Q: What does ML-r2SCAN+rVV10 give for melt-quenched amorphous 49.4TiO₂-23.5Al₂O₃-27.2HfO₂ (mol%) (remark: a learned potential made the glass)?
A: The formation energy per atom (E_form) is -3.38 eV atom⁻¹.

Task: estimate the ML-r2SCAN+rVV10 result for amorphous P77Zn11Ti8Sn4 oxide (remark: a learned potential made the glass).
Answer: formation energy per atom (E_form) -2.32 eV atom⁻¹

Q: What does ML-r2SCAN+rVV10 give for melt-quenched amorphous 79.5SiO₂-15.7Nb₂O₅-4.8Na₂O (mol%) (remark: a learned potential made the glass)?
A: The formation energy per atom (E_form) is -2.90 eV atom⁻¹.

Q: What does ML-r2SCAN+rVV10 give for melt-quenched amorphous 75K₂O-25B₂O₃ (mol%) (remark: a learned potential made the glass)?
A: The formation energy per atom (E_form) is -2.09 eV atom⁻¹.

Q: What does ML-r2SCAN+rVV10 give for melt-quenched amorphous 77SiO₂-18GeO₂-5HfO₂ (mol%) (remark: a learned potential made the glass)?
A: The formation energy per atom (E_form) is -2.77 eV atom⁻¹.

Task: estimate the ML-r2SCAN+rVV10 result for amorphous As8Te57S35 (remark: a learned potential made the glass).
Answer: formation energy per atom (E_form) 0.10 eV atom⁻¹

Task: estimate the ML-r2SCAN+rVV10 result for amorphous Zr72Ge20Hf8 oxide (remark: a learned potential made the glass).
Answer: formation energy per atom (E_form) -3.29 eV atom⁻¹

Q: What does ML-r2SCAN+rVV10 give for amorphous Ge42As23Ag7S28 (remark: a learned potential made the glass)?
A: The formation energy per atom (E_form) is -0.01 eV atom⁻¹.

Task: estimate the ML-r²SCAN result for amorphous Ta74B10W16 (remark: a learned potential made the glass).
Answer: formation energy per atom (E_form) 0.10 eV atom⁻¹

Q: What does ML-r2SCAN+rVV10 give for amorphous Al47H41N12 at 2.027 g/cm³ (remark: a learned potential made the glass)?
A: The formation energy per atom (E_form) is -0.42 eV atom⁻¹.

Q: What does ML-r2SCAN+rVV10 give for amorphous As34Te43Si23 (remark: a learned potential made the glass)?
A: The formation energy per atom (E_form) is 0.06 eV atom⁻¹.

Q: What does ML-r2SCAN+rVV10 give for amorphous Hf65Nb31Si4 oxide (remark: a learned potential made the glass)?
A: The formation energy per atom (E_form) is -3.41 eV atom⁻¹.

Q: What does ML-r2SCAN+rVV10 give for melt-quenched amorphous 54SnO₂-30ZnO-16WO₃ (mol%) (remark: a learned potential made the glass)?
A: The formation energy per atom (E_form) is -1.81 eV atom⁻¹.

Q: What does ML-r2SCAN+rVV10 give for amorphous Si53P47 oxide (remark: a learned potential made the glass)?
A: The formation energy per atom (E_form) is -2.61 eV atom⁻¹.

Q: What does ML-r2SCAN+rVV10 give for melt-quenched amorphous Ge₉Te₈₄Se₇ (remark: a learned potential made the glass)?
A: The formation energy per atom (E_form) is 0.09 eV atom⁻¹.

Task: estimate the ML-r²SCAN result for a-Co₄₄Ni₃₂Y₂₄ (remark: a learned potential made the glass).
Answer: formation energy per atom (E_form) -0.07 eV atom⁻¹

Q: What does ML-r2SCAN+rVV10 give for melt-quenched amorphous Sb₃Se₆₈S₂₉ (remark: a learned potential made the glass)?
A: The formation energy per atom (E_form) is 0.10 eV atom⁻¹.

Task: estimate the ML-r2SCAN+rVV10 result for melt-quenched amorphous 69.5Al₂O₃-20.3ZnO-10.2HfO₂ (mol%) (remark: a learned potential made the glass).
Answer: formation energy per atom (E_form) -3.11 eV atom⁻¹

Q: What does ML-r2SCAN+rVV10 give for amorphous In24Ge18Sb10Se48 (remark: a learned potential made the glass)?
A: The formation energy per atom (E_form) is -0.28 eV atom⁻¹.

Q: What does ML-r2SCAN+rVV10 give for melt-quenched amorphous 64.1SiO₂-19B₂O₃-11.8Al₂O₃-5.2CaO (mol%) (remark: a learned potential made the glass)?
A: The formation energy per atom (E_form) is -2.89 eV atom⁻¹.

Q: What does ML-r2SCAN+rVV10 give for melt-quenched amorphous B₅₃Se₄₇ (remark: a learned potential made the glass)?
A: The formation energy per atom (E_form) is -0.19 eV atom⁻¹.

Task: estimate the ML-r2SCAN+rVV10 result for melt-quenched amorphous 74Ta₂O₅-26Al₂O₃ (mol%) (remark: a learned potential made the glass).
Answer: formation energy per atom (E_form) -3.06 eV atom⁻¹

Task: estimate the ML-r2SCAN+rVV10 result for melt-quenched amorphous 75.8SiO₂-24.2Ta₂O₅ (mol%) (remark: a learned potential made the glass).
Answer: formation energy per atom (E_form) -2.98 eV atom⁻¹

Task: estimate the ML-r2SCAN+rVV10 result for melt-quenched amorphous B₄₅N₄₀H₁₅ (2.317 g/cc) (remark: a learned potential made the glass).
Answer: formation energy per atom (E_form) -0.75 eV atom⁻¹

Q: What does ML-r2SCAN+rVV10 give for melt-quenched amorphous 64Al₂O₃-36Ta₂O₅ (mol%) (remark: a learned potential made the glass)?
A: The formation energy per atom (E_form) is -3.13 eV atom⁻¹.

Q: What does ML-r2SCAN+rVV10 give for amorphous Co57Ni43 oxynitride with 44% N (remark: a learned potential made the glass)?
A: The formation energy per atom (E_form) is -0.54 eV atom⁻¹.

Task: estimate the ML-r²SCAN result for amorphous Si49B25Ta12Fe14 (remark: a learned potential made the glass).
Answer: formation energy per atom (E_form) 0.09 eV atom⁻¹

Task: estimate the ML-r2SCAN+rVV10 result for amorphous Si54H46 at 1.854 g/cm³ (remark: a learned potential made the glass).
Answer: formation energy per atom (E_form) 0.18 eV atom⁻¹

Task: estimate the ML-r²SCAN result for a-Fe₄₀Co₂₁B₁₈P₂₁ (remark: a learned potential made the glass).
Answer: formation energy per atom (E_form) -0.12 eV atom⁻¹

Q: What does ML-r2SCAN+rVV10 give for melt-quenched amorphous Ge₅Te₇₉S₁₆ (remark: a learned potential made the glass)?
A: The formation energy per atom (E_form) is 0.09 eV atom⁻¹.

Q: What does ML-r²SCAN give for amorphous Fe75B15Ta10 (remark: a learned potential made the glass)?
A: The formation energy per atom (E_form) is 0.06 eV atom⁻¹.

Q: What does ML-r2SCAN+rVV10 give for amorphous Ge29Sb25Te46 (remark: a learned potential made the glass)?
A: The formation energy per atom (E_form) is 0.07 eV atom⁻¹.